Machine-learning estimates, not calculations

The nearest-neighbour pair of substitutional Ga on the Si site and the H_i defect in alpha-quartz SiO2 (P3221) was studied in estimated HSE06 (remark: shallow levels aren't counted), where its charge transition level (+1/0) below the conduction band minimum equals 7.55 eV.

Within ML-predicted HSE06, a single Cr interstitial directly beside a single Zr atom replacing Si in β-Si3N4 (remark: shallow levels aren't counted) is found to have a 0/-1 thermodynamic level below the CBM of 1.6 eV.

A defect pair of a vanadium interstitial defect and a substitutional Ca impurity at the Ti site in anatase (TiO$_{2}$) was studied in ML-estimated HSE06 hybrid DFT (remark: shallow levels aren't counted), where its (3+/+) level's depth below the conduction band minimum equals 2.68 eV.

Within surrogate HSE06, As on the Al sublattice directly beside one C atom in an interstitial position in corundum (Al2O3) (remark: shallow levels aren't counted) is found to have a transition level below conduction band (-2/-4) of 1.17 eV.

Within ML-predicted HSE06, a nearest-neighbor pair of a Cu_i interstitial and Al at a Hf site in monoclinic HfO2 (P21/c) (remark: shallow levels aren't counted) is found to have a charge transition level (0/-2) below the conduction band minimum of 0.54 eV.

Within estimated HSE06, Ge on Ga's site next to a vacancy of Ga in InGaZnO4 (P2/m) (an ordered alloy) (remark: shallow levels aren't counted) is found to have a transition level below conduction band (-1/-2) of 1.67 eV.

As occupying one N site directly beside the S_N substitutional defect in wurtzite AlN (P63mc) was studied in estimated HSE06 (remark: shallow levels aren't counted), where its charge transition level (+3/+2) below the conduction band minimum equals 5.27 eV.

Within ML-predicted HSE06, a complex of S at a site normally held by N and a vacant N site at nearest-neighbour separation in wurtzite GaN (remark: shallow levels aren't counted) is found to have a ε(+2/+1) measured down from the conduction band edge of 0.77 eV.

Within ML-estimated HSE06, the O-on-Si substitution directly beside one Ge atom in place of a host Si atom in 4H-SiC (P63mc) (remark: shallow levels aren't counted) is found to have a distance of the 0/-1 level below the conduction band of 0.18 eV.

Within ML-HSE06, Ta on Zr's site next to Ta on Zr's site in monoclinic ZrO2 (remark: shallow levels aren't counted) is found to have a depth of the +2/+1 level below the CBM of 0.86 eV.

Within estimated HSE06, La on Ga's site next to interstitial N in CuAu-I ordered InGaAs2 (an ordered alloy) (remark: shallow levels aren't counted) is found to have a transition level below conduction band (0/-1) of 0.15 eV.